Surrogate-model predictions (not simulated directly):

Compound & Space group & Method & Remark & Result \\
\hline
Rb2NaCoCl6 & Immm & ML-r2SCAN+U+rVV10 & without LO-TO splitting & highest Γ-point phonon frequency 317 cm⁻¹ \\
W (111)/1L-GaSe contact & - & ML-r2SCAN+rVV10 with HSE06 band edges & this method failed a lab check & n-type Schottky barrier 1.56 eV \\